Surrogate-model predictions

- Ti3AlC(100) grown on Mo(100): estimated r²SCAN+rVV10 work of separation 4.48 J/m²
- Au(110) grown on WSe2(0001): estimated r²SCAN+rVV10 (remark: this method failed a lab check: work of separation) work of separation 0.85 J/m²
- Pt(111) on top of W5Si3(101): estimated r²SCAN+rVV10 (remark: this method has passed no lab check, and failed one on pairs that react) work of separation 4.77 J/m²
- FeNi(100) grown on InN(10-10): estimated r²SCAN+rVV10 (remark: this method failed a lab check: work of separation) work of separation 2.45 J/m²
- SiTe2(01-11) grown on TiSi2(111) [Fddd]: estimated r²SCAN+rVV10 work of separation 1.05 J/m²
- Im-3m Nb(111) on Fm-3m NaBr(100): estimated r²SCAN+rVV10 (remark: this method failed a lab check: work of separation) work of separation 0.72 J/m²
- orthorhombic SrZrO3(101) grown on SrS(100): estimated r²SCAN+rVV10 work of separation 1.69 J/m²
- Si(100) grown on CuBr(110): estimated r²SCAN+rVV10 work of separation 1.56 J/m²
- hexagonal C(0001) grown on Zr(0001): estimated r²SCAN+rVV10 work of separation 1.51 J/m²
- Mo2GaC(10-10) grown on VIr3(110): estimated r²SCAN+rVV10 work of separation 3.26 J/m²
- Ge2Sb2Te5(0001) grown on Fe2O3(0001): estimated r²SCAN+rVV10 work of separation 0.53 J/m²
- Pb(001) on top of BiOCl(001): estimated r²SCAN+rVV10 (remark: this method failed a lab check: a work of adhesion's change between two substrates) work of separation 0.33 J/m²
- FeS2(100) grown on Ba3GeO(010): estimated r²SCAN+rVV10 work of separation 1.05 J/m²
- Co(0001) on top of B-ended YB2(0001): estimated r²SCAN+rVV10 (remark: this method has passed no lab check, and failed one on pairs that react) work of separation 5.61 J/m²
- TiC(100) grown on SnF3(100): estimated r²SCAN+rVV10 (remark: this method failed a lab check: work of separation) work of separation 0.7 J/m²
- I-4 Ni3P(110) on F-43m YNiSb(110): estimated r²SCAN+rVV10 (remark: this method failed a lab check: work of separation) work of separation 2.3 J/m²